Estimates for ideal, clean interfaces

| Compound | Theory | Remark | W_sep [J m⁻²] |
|---|---|---|---|
| Ti2GaN(0001)/K3As(0001) | ML-r²SCAN+rVV10 | this method failed a lab check: work of separation | 0.9 |
| Ta2B(101)/Ho(0001) | ML-r²SCAN+rVV10 | - | 3.6 |
| NbTe2(20-1)/CuAu3(111) | ML-r²SCAN+rVV10 | - | 1 |
| Al4C3(0001)/Bi2Se3(0001) | ML-r²SCAN+rVV10 | - | 0.4 |
| P63/mmc Zr2N2S(0001) on I41/amd YVO4(100) | ML-r²SCAN+rVV10 | - | 1.1 |
| Pm-3m MgAg(110) on P-3m1 La2O3(0001) | ML-r²SCAN+rVV10 | this method failed a lab check: work of separation | 1 |
| Sc2C(0001)/ZrNi3(10-10) | ML-r²SCAN+rVV10 | - | 3.7 |
| ZrCoBi(100)/MgO(100) | ML-r²SCAN+rVV10 | - | 1 |
| Ag2O(100)/InGaO3(10-12) | ML-r²SCAN+rVV10 | - | 1.3 |
| LiI(100)/MoO3(100) | ML-r²SCAN+rVV10 | - | 0.3 |
| SnO2(101)/hexagonal MoS2(0001) | ML-r²SCAN+rVV10 | - | 0.4 |
| Pm-3m KHgF3(110) on Pn-3m SiC2N4(100) | ML-r²SCAN+rVV10 | - | 0.7 |
| SrMg(111)/TiN(100) | ML-r²SCAN+rVV10 | - | 1.2 |
| Si3Ge(110) [diamond structure (100)]/Cu2ZnSnS4(001) | ML-r²SCAN+rVV10 | - | 2 |
| MnIr(112)/Pt2Si(101) | ML-r²SCAN+rVV10 | - | 3.4 |
| Ni2Si(100)/CdF2(110) | ML-r²SCAN+rVV10 | this method failed a lab check: work of separation | 1.3 |
| trigonal Si3N4(10-10)/BiGaO3(001) | ML-r²SCAN+rVV10 | - | 2.6 |
| Ni3P(100)/Ir3Si(110) | ML-r²SCAN+rVV10 | - | 4.1 |
| TaSe3(001)/Pt3Si(11-1) | ML-r²SCAN+rVV10 | - | 1.3 |
| LaCuO3(01-12)/CaTiO3(100) | ML-r²SCAN+rVV10 | this method failed a lab check: work of separation | 1.3 |
| LaPb3(111)/hexagonal Co(0001) | ML-r²SCAN+rVV10 | - | 2.5 |
| P63/mcm Zr5Al3C(10-11) on P6322 Ni3N(0001) | ML-r²SCAN+rVV10 | - | 4.1 |
| Fe(100)/Si(100) | ML-r²SCAN+rVV10 | this method failed a lab check: work of separation | 4.1 |
| Tc(0001)/Co2FeAl(100) | ML-r²SCAN+rVV10 | - | 4.6 |
| La(111) on top of ZrO2(101) (tetragonal zirconia structure) | ML-r²SCAN+rVV10 | this method failed a lab check: a work of adhesion's change between two substrates | 1.5 |
| SrPd2(110)/ErMg(100) | ML-r²SCAN+rVV10 | - | 3 |
| Mo3Ge(110)/Cu15Si4(110) | ML-r²SCAN+rVV10 | - | 4.6 |
| Ni3B(001)/TbVO4(110) | ML-r²SCAN+rVV10 | this method failed a lab check: work of separation | 1.6 |
| monoclinic MoO2(010)/Ag2GeS3(100) | ML-r²SCAN+rVV10 | this method failed a lab check: work of separation | 0.5 |
| MgIn2S4(100)/Cu2WS4(001) | ML-r²SCAN+rVV10 | - | 0.2 |
| Os(0001) on Co-ended CoSi(111) (FeSi structure) | ML-r²SCAN+rVV10 | this method has passed no lab check, and failed one on pairs that react | 4.1 |
| Fm-3m ZrN(100) on I4/mcm CuAl2(101) | ML-r²SCAN+rVV10 | - | 1.8 |